Estimates for ideal, clean interfaces

We ran ML-r²SCAN+rVV10 on Ac(100) (Fm-3m) on an Ir3Ge7(100) (Im-3m) substrate and found that its work of separation is 2.64 J/m^2.
When Pb(111) on ZnF2(110) (rutile structure) is calculated with ML-r²SCAN+rVV10 (remark: this method failed a lab check: a work of adhesion's change between two substrates), the work of separation is 0.43 J/m^2.
When TmNiSb(100) (F-43m) on an InGaAs2(100) (P-4m2) [zincblende (110)] substrate is calculated with ML-r²SCAN+rVV10, the work of separation is 1.52 J/m^2.
We ran ML-r²SCAN+rVV10 on MgF2(100) (P42/mnm) on an AlP(110) (F-43m) substrate and found that its work of separation is 1.04 J/m^2.
When ScPd3(100) (Pm-3m) on a Ru5Si3(100) (Pbam) substrate is calculated with ML-r²SCAN+rVV10, the work of separation is 3.87 J/m^2.
We ran ML-r²SCAN+rVV10 on CoSn(10-10) (P6/mmm) on a Se(10-10) (P3121) substrate (remark: this method failed a lab check: work of separation) and found that its work of separation is 1.81 J/m^2.
When AcH2(110) (Fm-3m) on a ThGe(100) (Fm-3m) substrate is calculated with ML-r²SCAN+rVV10, the work of separation is 1.31 J/m^2.
When the KCl(001)/Li(110) interface is calculated with ML-r²SCAN+rVV10 (remark: this method failed a lab check: a work of adhesion's change between two substrates), the work of separation is 0.27 J/m^2.
We ran ML-r²SCAN+rVV10 on Zr3Al3C5(0001) (P63/mmc) on a Si(111) (Fd-3m) substrate (remark: this method failed a lab check: work of separation) and found that its work of separation is 2.83 J/m^2.
When the Sn-ended CaSnO3(010)/Ni(001) interface is calculated with ML-r²SCAN+rVV10 (remark: this method failed a lab check: a work of adhesion's change between two substrates), the work of separation is 2.36 J/m^2.
When MoSi2(001) (I4/mmm) on a RbHoSe2(10-14) (R-3m) substrate is calculated with ML-r²SCAN+rVV10 (remark: this method failed a lab check: work of separation), the work of separation is 0.86 J/m^2.
We ran ML-r²SCAN+rVV10 on Cu(001) on Sr-ended SrHfO3(010) (orthorhombic perovskite structure) (remark: this method failed a lab check: a work of adhesion's change between two substrates) and found that its work of separation is 1.08 J/m^2.
When Cu(111) on LaGaO3(010) (orthorhombic perovskite structure) is calculated with ML-r²SCAN+rVV10 (remark: this method failed a lab check: a work of adhesion's change between two substrates), the work of separation is 1.96 J/m^2.
When CdCN2(01-12) (R-3m) on an AlF3(01-12) (R-3c) substrate is calculated with ML-r²SCAN+rVV10, the work of separation is 0.38 J/m^2.
When the SrO(001)/Pt3Sn(111) interface is calculated with ML-r²SCAN+rVV10 (remark: this method failed a lab check: a work of adhesion's change between two substrates), the work of separation is 1.05 J/m^2.
We ran ML-r²SCAN+rVV10 on TaAs(001) (I41md) on a HfIr3(100) (Pm-3m) substrate and found that its work of separation is 5.42 J/m^2.